Estimated by a model fitted to DFT

{"compound": "HfO2", "space_group": "Pca21", "system": "Al on Hf's site next to Mo on Hf's site", "method": "ML-predicted HSE06 hybrid DFT", "remark": "shallow levels aren't counted", "(0/+) donor level above the valence band [eV]": 3.02}
{"compound": "monoclinic O2Zr", "space_group": "#14", "system": "Cd_i migration, +2 charge state", "method": "surrogate r2SCAN meta-GGA", "migration barrier [eV]": 2.3}
{"compound": "monoclinic Ga2O3", "system": "W_Ga–As_O pair", "method": "surrogate HSE06 hybrid DFT", "Eb (energy released on pairing) for EF at midgap [eV]": 1.11}
{"compound": "alpha-GaN", "system": "C_Ga–As_Ga pair", "method": "ML-predicted HSE06 hybrid DFT", "remark": "shallow levels aren't counted", "(+/3+) transition level above the valence band [eV]": 1.79}
{"compound": "ZB AsGa", "system": "C_i–Sb_Ga pair", "method": "ML-predicted HSE06 hybrid DFT", "remark": "shallow levels aren't counted", "(0/+) donor level above the valence band [eV]": 1.05}
{"compound": "tungstenite (S2W)", "space_group": "#194", "system": "F_S–Al_W pair", "method": "ML-predicted HSE06 hybrid DFT", "remark": "shallow levels aren't counted", "(2-/-) double acceptor level below the conduction band [eV]": 0.81}
{"compound": "low quartz (O2Si)", "system": "N_i–Sn_Si pair", "method": "ML-predicted HSE06 hybrid DFT", "Eb (energy released on pairing) for Sn_Si[0] + N_i[-] → (Sn_Si-N_i)[-] [eV]": 0.67}
{"compound": "wurtzite BeO", "space_group": "#186", "system": "diffusion of the Nb_Be-V_Be complex, -1 charge state", "method": "surrogate r2SCAN meta-GGA", "migration barrier [eV]": 2.52}
{"compound": "cubic Y2O3", "space_group": "Ia-3", "system": "Be on Y's site next to Ti on Y's site", "method": "surrogate HSE06 hybrid DFT", "remark": "shallow levels aren't counted", "(2-/-) double acceptor level above the valence band [eV]": 5.16}
{"compound": "rutile O2Sn", "system": "V_Sn–Zr_Sn pair", "method": "surrogate HSE06 hybrid DFT", "Eb (energy released on pairing) for Zr_Sn[0] + V_Sn[4-] → (Zr_Sn-V_Sn)[4-] [eV]": 0.97}
{"compound": "4H-SiC", "space_group": "P63mc", "system": "B on Si's site next to interstitial Co", "method": "surrogate HSE06 hybrid DFT", "Eb (energy released on pairing) for B_Si[-] + Co_i[2+] → (B_Si-Co_i)[+] [eV]": 2.19}
{"compound": "romarchite (OSn)", "system": "Ga_Sn–C_O pair", "method": "ML-estimated HSE06 hybrid DFT", "Eb (energy released on pairing) for C_O[4+] + Ga_Sn[-] → (C_O-Ga_Sn)[3+] [eV]": 2.05}
{"compound": "β-N4Si3", "system": "Re_Si–Hf_Si pair", "method": "estimated HSE06 hybrid DFT", "Eb (energy released on pairing) for Hf_Si[2-] + Re_Si[-] → (Hf_Si-Re_Si)[3-] [eV]": 0.33}
{"compound": "theta-Al2O3", "system": "Zn_Al–Si_O pair", "method": "ML-predicted HSE06 hybrid DFT", "remark": "shallow levels aren't counted", "(2-/-) double acceptor level above the valence band [eV]": 4.71}
{"compound": "wurtzite OZn", "space_group": "#186", "system": "Na_i–Zr_Zn pair", "method": "ML-predicted HSE06 hybrid DFT", "Eb (energy released on pairing) for neutral pair from neutral constituents [eV]": -0.65}
{"compound": "AlN", "space_group": "P63mc", "system": "Sb migration by the interstitial mechanism, wurtzite, charge +1", "method": "ML-r2SCAN meta-GGA", "migration barrier [eV]": 1.52}